Machine-learning estimates, not calculations

Task: estimate the ML-estimated HSE06 result for a nearest-neighbor pair of hafnium in place of one aluminum atom and cadmium in place of one aluminum atom in α-Al2O3 (remark: shallow levels aren't counted).
Answer: 0/-1 charge-state transition energy above the VBM 7.22 eV